Estimated by a model fitted to DFT

| Compound | Theory | Remark | Work of separation [J/m²] |
|---|---|---|---|
| R-3m Sb(0001) on I41/amd Sn(101) | estimated r²SCAN+rVV10 | - | 0.57 |
| SiO2 (100) [I-42d]/CdSnAs2 (110) [I-42d] interface | estimated r²SCAN+rVV10 | - | 1.42 |
| Pt2Te3 (0001) [R-3m]/MgO2H2 (0001) [P-3m1] interface | estimated r²SCAN+rVV10 | this method failed a lab check: work of separation | 0.24 |
| CuMnAs (001) [P4/nmm]/YRh2 (111) [Fd-3m] interface | estimated r²SCAN+rVV10 | - | 3.32 |